Learned estimates of DFT results for real and hypothetical materials (not first-principles results).

We ran ML-r2SCAN on the (120) surface plane of Cd2GaTaN4 (space group Pmn21) (from the bulk band edges) and found that its electron affinity is 3.52 eV.
When the (001) surface plane of RbCaNb2O6F (space group Immm) (from the bulk band edges) is calculated with ML-HSE06, the electron affinity is 1.70 eV.
We ran ML-HSE06 on the (20-1) surface plane of ZnCaO2 (space group C2/m) (from the bulk band edges) and found that its electron affinity is 1.74 eV.
We ran ML-HSE06 on the (110) surface plane of cadmium peroxide (space group Pna21) (from the bulk band edges) and found that its electron affinity is 2.88 eV.